Machine-learning estimates, not calculations

Q: What does estimated r2SCAN+rVV10 give for F-43m BN(110) on Cmc21 Ge2ON2(010)?
A: The work of separation is 1.29 J/m².

Q: What does estimated r2SCAN+rVV10 give for SrMg(110) deposited on AgAlS2(101) (remark: this method failed a lab check: work of separation)?
A: The work of separation is 1.46 J/m².

Task: estimate the estimated r2SCAN+rVV10 result for Fm-3m Rh2P(110) on Pm-3n V3Si(110).
Answer: work of separation 4.6 J/m²

Task: estimate the estimated r2SCAN+rVV10 result for P4/mmm SrNb4O6(001) on Fm-3m HoAs(100).
Answer: work of separation 1.64 J/m²

Q: What does estimated r2SCAN+rVV10 give for NiSi(001) deposited on Cu3Al(021)?
A: The work of separation is 2.81 J/m².

Task: estimate the estimated r2SCAN+rVV10 result for Na2Te(111) deposited on La2Pd2O5(100).
Answer: work of separation 0.64 J/m²

Q: What does estimated r2SCAN+rVV10 give for Si2CN4(100) deposited on TiCoSb(110)?
A: The work of separation is 1.62 J/m².

Q: What does estimated r2SCAN+rVV10 give for PdCu3(111) deposited on Sb2Te(0001)?
A: The work of separation is 1.46 J/m².

Q: What does estimated r2SCAN+rVV10 give for TiAl3(112) deposited on Y3Ge4(001)?
A: The work of separation is 2.1 J/m².

Q: What does estimated r2SCAN+rVV10 give for AuBr(001) deposited on hexagonal BN(0001)?
A: The work of separation is 0.24 J/m².

Task: estimate the estimated r2SCAN+rVV10 result for C2/m CuAl(001) on Cmc21 Sr2Nb2O7(010) (remark: this method failed a lab check: work of separation).
Answer: work of separation 1.42 J/m²

Q: What does estimated r2SCAN+rVV10 give for CaPtO3(010) deposited on YOF(0001)?
A: The work of separation is 0.85 J/m².